Co0.67Pb0.1Si0.23 metallic glass; ML-r²SCAN (remark: a learned potential made the glass); per-atom formation energy: 0.0 eV per atom
Cu2NiF9 (Cc); ML-r²SCAN; ε_s: 10
Ga6AsPS6 (R3m); ML-r²SCAN; high-frequency dielectric constant ε_∞: 6.6
Zn0.3125Cd0.6875Se/In0.8125Al0.1875As0.3125P0.6875 on In0.1875Al0.8125P(001); ML-HSE06 + spin-orbit coupling (remark: this method failed a lab check); E_c(In0.8125Al0.1875As0.3125P0.6875) - E_c(Zn0.3125Cd0.6875Se): 0.4 eV